Machine-learning estimates, not calculations

We ran ML-predicted r²SCAN+rVV10 on the interface between Pd(111) and CaWO4(001) (remark: this method failed a lab check: a work of adhesion's change between two substrates) and found that its work of separation is 0.7 J/m².
When a film of Ni3Sn4(001) on Bi4Se3(0001) is calculated with ML-predicted r²SCAN+rVV10, the work of separation is 0.85 J/m².
We ran ML-predicted r²SCAN+rVV10 on the interface between TiN(001) and MgB2(10−11) (remark: this method has passed no lab check, and failed one on pairs that react) and found that its work of separation is 1.98 J/m².
We ran ML-predicted r²SCAN+rVV10 on a film of NdCd(100) on SrO(100) (remark: this method failed a lab check: work of separation) and found that its work of separation is 1.75 J/m².
We ran ML-predicted r²SCAN+rVV10 on I4/mcm Hf2Si(001) on P42/mnm RuO2(100) and found that its work of separation is 5.6 J/m².
When the interface between Pd(111) and 4H-structured SiC(11−20) is calculated with ML-predicted r²SCAN+rVV10 (remark: this method failed its lab check), the work of separation is 3.76 J/m².
We ran ML-predicted r²SCAN+rVV10 on the interface between Ta(110) and CaSnO3(001) (remark: this method failed a lab check: a work of adhesion's change between two substrates) and found that its work of separation is 4.23 J/m².
We ran ML-predicted r²SCAN+rVV10 on a film of SrBi2O4(100) on AgInSe2(110) and found that its work of separation is 0.45 J/m².